Rough figures, taken from calculations and perturbed at random.

According to approximate HSE06, the bulk-to-interface segregation energy ΔE<sub>seg</sub> (In<sub>0.5</sub>Al<sub>0.5</sub>As bulk reference) for an interstitial hydrogen atom at the interface of In<sub>0.5</sub>Al<sub>0.5</sub>As grown on (001)-oriented In<sub>0.5</sub>Ga<sub>0.5</sub>As (1.44 × 10¹⁴ atoms per square centimeter) equals about -0.29 eV.
We consider lead substituted for germanium or silicon at the interface of Si<sub>0.5</sub>Ge<sub>0.5</sub> grown on Si(110) (1.19 × 10¹⁴ atoms per square centimeter) (remark: the alloy is an ordered stand-in), for which the approximate r2SCAN energy of segregation from the silicon interior to the interface is 0.0 eV.
The bulk-to-interface segregation energy ΔE<sub>seg</sub> (In<sub>0.5</sub>Ga<sub>0.5</sub>As bulk reference) that approximate r2SCAN assigns to an interstitial fluorine atom at the interface of In<sub>0.5</sub>Ga<sub>0.5</sub>As grown on (001)-oriented InP (0.72 × 10¹⁴ atoms per square centimeter) is about -0.3 eV.
For the energy of segregation from the silicon interior to the interface for Sn in place of Ge or Si at the interface of Si0.5Ge0.5 on Si(001) (1.69×10¹⁴ per cm²) (remark: the alloy is an ordered stand-in), the approximate r2SCAN value is -0.13 eV.
If you need the bulk-to-interface segregation energy ΔE<sub>seg</sub> (Si<sub>0.75</sub>Ge<sub>0.25</sub> bulk reference) for thallium substituted for germanium or silicon at the interface of Si<sub>0.75</sub>Ge<sub>0.25</sub> grown on Si(110) (0.6 × 10¹⁴ atoms per square centimeter) (remark: the alloy is an ordered stand-in), approximate r2SCAN gives about -0.10 eV.
Property: energy of segregation from the silicon interior to the interface; system: Li_i at the Ge/Si(001) heterointerface (1.69 × 10¹⁴ atoms per square centimeter); approximate r2SCAN value: -0.01 eV.
Note that the approximate HSE06 energy of segregation from the silicon interior to the interface for Br_i at the Si/Si<sub>0.75</sub>Ge<sub>0.25</sub>(001) heterointerface (1.66 × 10¹⁴ atoms per square centimeter) (remark: the alloy is an ordered stand-in) is about -0.1 eV.
If approximate r2SCAN is used for Sb in place of Ge or Si at the interface of Si0.5Ge0.5 on Si(111) (0.65×10¹⁴ per cm²) (remark: the alloy is an ordered stand-in), the resulting energy of segregation from the silicon interior to the interface is about 0.0 eV.
Approximate HSE06 energy of segregation from the germanium interior to the interface for the Ge/Si(001) heterojunction with P on an interfacial Ge or Si site (1.69 × 10¹⁴ atoms per square centimeter): about -0.33 eV.
For Mg in place of Ga or In at the interface of In0.5Ga0.5P on GaAs(001) (0.78×10¹⁴ per cm²), we find the approximate r2SCAN bulk-to-interface segregation energy ΔE<sub>seg</sub> (In<sub>0.5</sub>Ga<sub>0.5</sub>P bulk reference) to be -0.1 eV.
The bulk-to-interface segregation energy ΔE<sub>seg</sub> (Si<sub>0.5</sub>Ge<sub>0.5</sub> bulk reference) for substitutional Pb on Ge or Si sites at the Si<sub>0.5</sub>Ge<sub>0.5</sub>/Ge(001) interface (0.78 × 10¹⁴ atoms per square centimeter) (remark: the alloy is an ordered stand-in), according to approximate r2SCAN, is about 0.0 eV.
The bulk-to-interface segregation energy ΔE<sub>seg</sub> (Si<sub>0.5</sub>Ge<sub>0.5</sub> bulk reference) obtained with approximate r2SCAN for F (interstitial) at the boundary between the Si<sub>0.5</sub>Ge<sub>0.5</sub> layer and the underlying Si(110) (0.6 × 10¹⁴ atoms per square centimeter) (remark: the alloy is an ordered stand-in) is -0.01 eV.
If approximate HSE06 is used for an interfacial Fe impurity occupying the Al, Ga or In site in the In<sub>0.5</sub>Al<sub>0.5</sub>As-on-In<sub>0.5</sub>Ga<sub>0.5</sub>As(001) heterostructure (1.44 × 10¹⁴ atoms per square centimeter), the resulting bulk-to-interface segregation energy ΔE<sub>seg</sub> (In<sub>0.5</sub>Al<sub>0.5</sub>As bulk reference) is -0.05 eV.
